# A fitted model's guesses (not simulated directly)

crystal & functional & interfacial energy [J m-2] \\
\hline
SrGe on a GaN (10$\bar{1}$0) substrate & ML-r²SCAN & 1.00 \\
Au$_3$Zn on an AlAs (001) substrate & ML-r²SCAN & 0.50 \\